All results below come from a machine-learned surrogate that estimates what the named method would give; none is a calculation or measurement. Some random noise has been added.

With ML-predicted HSE06, the pairing energy (isolated neutral defects minus neutral pair, positive if bound) for the vanadium interstitial as a nearest neighbour of Sn substituting for Si in SiO2 (P3221) is 2.8 eV.
For an extra Na atom between lattice sites located at the Si(111)/Mo3Si (A15) boundary (remark: an idealized interface), ML-predicted r2SCAN gives the energy of segregation (dopant at the optimal interface site minus dopant in the semiconductor) as -0.5 eV.
System: a single Ag atom replacing C paired with an extra S atom between lattice sites at nearest-neighbour distance in diamond; functional: ML-predicted HSE06; neutral-state binding energy: 2.7 eV.
For the dopant segregation energy (positive if the dopant prefers the semiconductor interior to every interface site) for the NiSb/Si(001) interface with the Ru_i defect (remark: an idealized interface), the ML-predicted r2SCAN value is -3.0 eV.
For substitutional F on the Si site and a single F interstitial side by side in Si, the neutral binding energy (referenced to the two isolated neutral defects, positive if pairing is favoured) at the ML-predicted HSE06 level of theory is 2.6 eV.
The entry for a dopant-vacancy complex of composition B3InV in Si (Fd-3m) (remark: all defects neutral) records the ML-predicted HSE06 total cluster binding energy as 3.15 eV.
With exchange and correlation described by ML-predicted HSE06, the binding energy (separated minus paired, all defects neutral) for interstitial vanadium as a nearest neighbour of Se on the N sublattice in GaN is 0.23 eV.
According to ML-predicted HSE06, the neutral binding energy (referenced to the two isolated neutral defects, positive if pairing is favoured) for a defect pair in hexagonal La2O3 with one P atom in place of a host O atom next to one Cr atom in an interstitial position equals about 3.78 eV.
The ML-predicted r2SCAN prediction for the work of separation (relaxed separated slabs minus the joined interface, per unit area, with the impurity on its preferred side) of the In(101)/La-ended La2SiO5(010) (X1 oxyorthosilicate structure) boundary decorated with 0.42 ML of B (remark: not checked against measurements) is 0.2 J/m².
In ML-predicted r2SCAN, the relaxed work of separation associated with NiAl(110) in contact with Mn5Si3-type Ti5Si3(10-10) across an interface containing N at a dose of 6.6e14 cm^-2 (remark: not checked against measurements) is 2.45 J/m2.
Applied to S substituting for O with a vacancy on the In sublattice as its nearest neighbour in InGaZnO4 (P2/m), ML-predicted HSE06 gives the binding energy (cost of moving the two defects far apart, all species neutral) as 2.8 eV.
For reference, the ML-predicted HSE06 stepwise interstitial binding energy for an interstitial S atom held at a monovacancy with one Ge substituted in its first shell in silicon (remark: all defects neutral) is 5.2 eV.
ML-predicted HSE06 | the first-neighbour pair formed by a single Cd atom replacing Sc and the Mg_Sc substitutional defect in Sc2O3 (Ia-3) | neutral-pair binding energy | 0.29 eV
ML-predicted r2SCAN relaxed film-substrate work of separation for Sr(111) in contact with TaN-ended Ta2N(-12-11) (ε-Fe2N structure) across an interface containing 12.7 atoms of H per square nanometre (remark: not checked against measurements): 1.4 J/m².
